Surrogate-model predictions

Formula, Method, Remark, Ideal work of separation [J/m²]
film of tetragonal SrGa4(112) on orthorhombic TcP3(100), ML-estimated r2SCAN+rVV10, this method failed a lab check: work of separation, 1.48
film of orthorhombic Ir2Si(010) on cubic TlCl(110), ML-estimated r2SCAN+rVV10, this method failed a lab check: work of separation, 0.9
P42/mnm MgH2(110) on Fm-3m KCl(110), ML-estimated r2SCAN+rVV10, -, 0.54
Cr(110) on NaCl(110) (rock salt structure), ML-estimated r2SCAN+rVV10, this method failed a lab check: a work of adhesion's change between two substrates, 0.73
Zn(0001) on a Zr-terminated ZrB2(0001) (aluminium diboride structure) substrate, ML-estimated r2SCAN+rVV10, "this method has passed no lab check, and failed one on pairs that react", 3.2
Li(110) on a RhSi(001) (FeSi structure) substrate, ML-estimated r2SCAN+rVV10, "this method has passed no lab check, and failed one on pairs that react", 2.27
film of TiSi2(010) (Cmcm) on cubic Pt(100), ML-estimated r2SCAN+rVV10, -, 5.13
P4/nmm CaHBr(001) on P63mc ZnO(10-10), ML-estimated r2SCAN+rVV10, -, 0.35
Pm-3m LaMg(110) on Cmcm ZrGe2(010), ML-estimated r2SCAN+rVV10, -, 2.76
film of rhombohedral Sr2NBr(10-14) on cubic TlBr(110), ML-estimated r2SCAN+rVV10, -, 0.66
film of tetragonal LaSF(101) on cubic SrO(100), ML-estimated r2SCAN+rVV10, -, 0.52
film of orthorhombic Ni2Ge(101) on monoclinic ScTaO4(010), ML-estimated r2SCAN+rVV10, this method failed a lab check: work of separation, 1.08
film of tetragonal MnPt(110) on tetragonal CsN3(110), ML-estimated r2SCAN+rVV10, this method failed a lab check: work of separation, 0.24
film of hexagonal Re(0001) on hexagonal Zr(10-11), ML-estimated r2SCAN+rVV10, -, 4.61
film of rhombohedral BaSnF6(10-10) on monoclinic La2SiO5(100), ML-estimated r2SCAN+rVV10, -, 0.89
Fm-3m ScSe(100) on Fm-3m Au(111), ML-estimated r2SCAN+rVV10, -, 1.85
film of monoclinic MoO2(010) on orthorhombic YScO3(110), ML-estimated r2SCAN+rVV10, this method failed a lab check: work of separation, 2.12
film of cubic LuPd(110) on orthorhombic DyCl3(010), ML-estimated r2SCAN+rVV10, this method failed a lab check: work of separation, 0.99
film of SnSe(100) (Pnma) on orthorhombic Sc2S3(001), ML-estimated r2SCAN+rVV10, -, 0.49
Pmmn Cu3Al(001) on Pnma IrSi(101), ML-estimated r2SCAN+rVV10, -, 3.04
film of trigonal BaMg2P2(10-11) on cubic CaSe(100), ML-estimated r2SCAN+rVV10, -, 0.79
film of cubic ZnRh2O4(110) on cubic LiI(110), ML-estimated r2SCAN+rVV10, -, 1.46
film of cubic TaIr3(100) on orthorhombic NbB(111), ML-estimated r2SCAN+rVV10, -, 5.92
film of cubic Au(111) on orthorhombic FeAs2(010), ML-estimated r2SCAN+rVV10, this method failed a lab check: work of separation, 1.75
film of hexagonal C(0001) on rhombohedral Fe2O3(01-12), ML-estimated r2SCAN+rVV10, this method failed a lab check: work of separation, 0.27
film of hexagonal TaB2(0001) on tetragonal CuGaSe2(101), ML-estimated r2SCAN+rVV10, this method failed a lab check: work of separation, 2.84
Pbam Y4C5(100) on P-3m1 CaO2H2(0001), ML-estimated r2SCAN+rVV10, this method failed a lab check: work of separation, 0.97
Fm-3m CoSi2(110) on Pa-3 SrN2O6(110), ML-estimated r2SCAN+rVV10, this method failed a lab check: work of separation, 1.31
film of monoclinic MoO2(010) on tetragonal Ta2Ni(110), ML-estimated r2SCAN+rVV10, -, 3.99
Ccce AuSn4(001) on Cmcm CaPtO3(011), ML-estimated r2SCAN+rVV10, this method failed a lab check: work of separation, 1.86
film of tetragonal TeO2(100) on orthorhombic SrSi6N8(010), ML-estimated r2SCAN+rVV10, -, 1.64
film of cubic Ti3AlN(110) on cubic SrSe(100), ML-estimated r2SCAN+rVV10, this method failed a lab check: work of separation, 1.15